compound, symmetry, case, method, remark, (0/+) CTL above the VBM [eV]
Hf₃SiO₈, I4̄2m, iron incorporated on the hafnium sublattice, ML-r²SCAN with HSE06 band edges, further charges may be stable, 1.19
half-Heusler HoPdBi, -, oxygen incorporated on the bismuth sublattice, ML-HSE06, further charges may be stable; 4f levels left out, 0.01
ScO2, C2/m, F on O's site, ML-DD-RSH-CAM, further charges may be stable, 2.84
Cu2MgSiS4, Pmn21, Mn on Mg's site, ML-HSE06, further charges may be stable, 0.01
LiCu₄AgP₂S₈, Pmn2₁, bromine incorporated on the sulfur sublattice, ML-HSE06, further charges may be stable, 0.95
TmGa₃C₃, P6₃/mmc, missing carbon atom, ML-r²SCAN with HSE06 band edges, further charges may be stable; 4f levels left out, 0.60
SrCu₂S₂, I4₁/amd, missing sulfur atom, ML-DD-RSH-CAM, further charges may be stable, 1.06
BaZrO₃, I4/mcm, niobium incorporated on the zirconium sublattice, ML-DD-RSH-CAM, further charges may be stable, 4.43
K₂TiO₃, Cmcm, carbon incorporated on the oxygen sublattice, ML-HSE06, further charges may be stable, 2.70
YSc₂In₃Se₆, C2/m, erbium incorporated on the yttrium sublattice, ML-HSE06, further charges may be stable; 4f levels left out, 0.01
La₂PtO₄, Cmce, tellurium incorporated on the oxygen sublattice, ML-r²SCAN with HSE06 band edges, further charges may be stable, 0.58
Zr3N4, Pnma, Se on N's site, ML-HSE06, further charges may be stable, 2.00